crystal & symmetry & case & functional & remark & result \\
\hline
BaBiO$_6$VZn & Pnma & - & ML-HSE06 hybrid DFT & - & predicted band gap E$_g$ 4.53 eV \\
ordered Hf$_{0.5}$Zr$_{0.5}$O$_2$ & P$\bar{4}$m2 & - & ML-HSE06 hybrid DFT & - & high-frequency dielectric constant 4.58 \\
IrO$_2$(100)/Cr(110) interface & - & - & ML-r2SCAN+rVV10 & this method failed a lab check & interfacial work of separation 4.65 J/m2 \\
film of NdNbO$_4$(22$\bar{1}$) on V$_2$O$_5$(001) & - & - & ML-r2SCAN+rVV10 & this method failed a lab check & interfacial work of separation 0.57 J/m2 \\
RhW & Fd$\bar{3}$m & (110) surface plane & ML-r2SCAN meta-GGA & - & r²SCAN ΔE$_{ads}$(O) -1.60 eV \\
C$_5$Hf$_3$Ni$_3$ & C2/m & - & ML-r2SCAN meta-GGA & - & B$_0$ 224 GPa \\
SeS & P3121 & (0001) surface & an ML model of the study of adsorption in HSE06 (starting from r2SCAN's structures) & - & HSE06 ΔE$_{ads}$(H) 0.57 eV \\
Fe$_4$Hf$_5$Rh & P4/mmm & - & ML-r2SCAN meta-GGA & - & ħω_p 3.38 eV \\
BaNiNpO$_6$ & P$\bar{1}$ & - & ML-r2SCAN+U & - & B$_0$ 72 GPa \\
Cr(111)/PbSe(100) interface & - & - & ML-r2SCAN+rVV10 with HSE06 band edges & this method failed a lab check & E$_c$ − E$_F$ at the interface -0.24 eV \\
CsSrInF6 & P312 & - & ML-r2SCAN+rVV10 & - & predicted band gap E$_g$ 6.17 eV \\
HfN$_4$SrW & Cmc2$_1$ & - & ML-r2SCAN meta-GGA & - & hole effective mass m$_p$* 1.51 m_e \\
O$_7$Sn$_2$Tl$_2$ & Fd$\bar{3}$m & - & ML-r2SCAN meta-GGA & without LO-TO splitting & highest Γ-point phonon frequency 737 cm⁻¹ \\
AuTi/HfO$_2$ interface & - & - & ML-r2SCAN meta-GGA & a learned potential made the glass & work of separation W$_{sep}$ without relaxation 2.90 J/m2 \\
Bi$_4$Pr$_3$Si$_6$ & I2$_1$3 & - & ML-r2SCAN meta-GGA & 4f levels left out & predicted band gap E$_g$ 0.00 eV \\
NbTa$_5$Te$_5$ & C2/m & - & ML-DFT (PBEsol) & - & B$_0$ 68 GPa \\
TiC/AlSb(001) interface & - & - & ML-r2SCAN meta-GGA & - & interfacial energy per unit area (γ$_{int}$) 1.18 J/m2 \\
film of Pd(100) on Sr$_2$Nb$_2$O$_7$(010) & - & - & ML-r2SCAN+rVV10 & this method failed a lab check & interfacial work of separation 1.00 J/m2 \\
Au(111) on Y2Si2O7(110) (thortveitite structure) & - & - & ML-r2SCAN+rVV10 with HSE06 band edges & - & E$_c$ − E$_F$ at the interface 3.41 eV \\
1L-Sb$_2$Te$_3$ in contact with Ru(0001) & - & - & ML-r2SCAN+rVV10 & - & ideal work of separation (unrelaxed) 1.99 J/m2 \\
β-(Al$_x$Ga$_{1-x}$)$_2$O$_3$ (x = 0.75)/β-AlIn$_x$Ga$_{1-x}$O$_3$ (x = 0.5) heterojunction grown on β-Al$_{0.75}$Ga$_{1.25}$O$_3$($\bar{2}$01) & - & - & an ML model of a dielectric-dependent hybrid + spin-orbit coupling & this method failed a lab check & barrier height for electrons going from β-Al$_{1.5}$Ga$_{0.5}$O$_3$ to β-AlIn$_{0.5}$Ga$_{0.5}$O$_3$ -1.07 eV \\
InGaN$_2$(100) [wurtzite (11-20)]/RuP$_2$(010) interface, coincidence cell 4 & - & - & ML-r2SCAN+rVV10 with HSE06 band edges & - & barrier height for holes going from InGaN$_2$ to RuP$_2$ -0.70 eV \\
CaLa$_5$N$_6$ & C2/m & - & ML-r2SCAN meta-GGA & - & B$_0$ 119 GPa \\
Ti3Sb on ZnTe(110) & - & - & ML-r2SCAN with HSE06 band edges & this method failed a lab check & E$_c$ − E$_F$ at the interface 1.01 eV \\